Estimated by a model fitted to DFT

Task: estimate the ML-estimated r2SCAN+rVV10 result for CsCl-type SmRh(111) on cubic Ni3Ge(100).
Answer: work of separation W_sep 3.78 J/m²

Task: estimate the ML-estimated r2SCAN+rVV10 result for Fm-3m LaMg3(110) on Pnma Ca2GeO4(010) (remark: this method failed a lab check: work of separation).
Answer: work of separation W_sep 1.05 J/m²

Q: What does ML-estimated r2SCAN+rVV10 give for cubic rubidium oxide (111) on orthorhombic RbO(011)?
A: The work of separation W_sep is 0.21 J/m².

Q: What does ML-estimated r2SCAN+rVV10 give for cubic ruthenium aluminide (100) on cubic yttrium phosphide (100)?
A: The work of separation W_sep is 3.45 J/m².

Task: estimate the ML-estimated r2SCAN+rVV10 result for hexagonal cobalt(0001) on cubic cadmium selenide (111)A (remark: this method failed a lab check: work of separation).
Answer: work of separation W_sep 1.53 J/m²

Q: What does ML-estimated r2SCAN+rVV10 give for hexagonal Hf5Si3(0001) on rhombohedral bismuth(0001)?
A: The work of separation W_sep is 2.04 J/m².

Task: estimate the ML-estimated r2SCAN+rVV10 result for cubic lanthanum hexaboride (111) on delafossite PtCoO2(0001).
Answer: work of separation W_sep 5.02 J/m²

Q: What does ML-estimated r2SCAN+rVV10 give for a barium(110)/hafnium disilicide (111) (C49 type) stack (remark: this method has passed no lab check, and failed one on pairs that react)?
A: The work of separation W_sep is 1.89 J/m².

Task: estimate the ML-estimated r2SCAN+rVV10 result for hexagonal rhenium(0001) on titanium disilicide (001) [Cmcm].
Answer: work of separation W_sep 4.28 J/m²

Q: What does ML-estimated r2SCAN+rVV10 give for rhombohedral NaErS2(0001) on tetragonal magnesium fluoride (110)?
A: The work of separation W_sep is 0.4 J/m².

Task: estimate the ML-estimated r2SCAN+rVV10 result for B20 PdGa(110) on sulvanite-type copper tantalum telluride (110) (remark: this method failed a lab check: work of separation).
Answer: work of separation W_sep 1.24 J/m²